Output of a DFT surrogate for materials that may not exist (not first-principles results)

Calculations on the (10-10) facet of MgZn2-type Re2Sc with ML-DFT-r2SCAN yield a WF of 3.57 eV.